## KHgAlF6 (P-31c)
ML-DFT (r2SCAN) results
valence-band hole effective mass: 17.3 m₀

## calcium bismuth selenide Ca₄Bi₄Se₁₁ (Pnnm)
ML-r²SCAN+rVV10 results
valence-band hole effective mass: 1.11 m₀

## thallium scandium fluoride TlSc₂F₇ (Cmmm)
ML-DFT (r2SCAN) results
valence-band hole effective mass: 3.3 m₀

## Na5S5Cl (P21/m)
ML-DFT (r2SCAN) results
valence-band hole effective mass: 2.25 m₀

## GaFe2CrS6 (C2/c)
ML-DFT (r2SCAN) results
valence-band hole effective mass: 1.72 m₀

## RbCa2AlSn2Se7 (R3m)
ML-r²SCAN+rVV10 results
valence-band hole effective mass: 1.57 m₀

## Li₂MnO₈P₂V (P2₁/m)
ML-r²SCAN+U results
valence-band hole effective mass: 12.6 m₀

## copper indium vanadium selenide Cu₃InVSe₄ (P1̄)
ML-DFT (r2SCAN) results
valence-band hole effective mass: 1.83 m₀

## Ag₂MgO₄S₆Sn₃ (I4̄2m)
ML-r²SCAN+rVV10 results
valence-band hole effective mass: 1.26 m₀

## SrPb5Se6 (C2/m)
ML-r²SCAN+rVV10 results
valence-band hole effective mass: 0.240 m₀

## protactinium cobalt antimonide Pa₃Co₃Sb₄ (I4̄3d)
ML-r²SCAN+rVV10 results
valence-band hole effective mass: 3.4 m₀

## barium calcium chromium oxide Ba₄Ca₂Cr₃O₁₅ (P1̄)
ML-DFT (r2SCAN) results
valence-band hole effective mass: 10.0 m₀

## Bi4FeOS6 (P63mc)
ML-DFT (r2SCAN) results
valence-band hole effective mass: 7.3 m₀

## Ba3CuAs2O9 (C2/m)
ML-DFT (r2SCAN) results
valence-band hole effective mass: 4.0 m₀

## ClO₁₂P₃Pb₅ (I4̄2d)
ML-DFT (r2SCAN) results
valence-band hole effective mass: 2.41 m₀

## rubidium barium magnesium iodide Rb₈Ba₃MgI₁₆ (Pc)
ML-r²SCAN+rVV10 results
valence-band hole effective mass: 6.3 m₀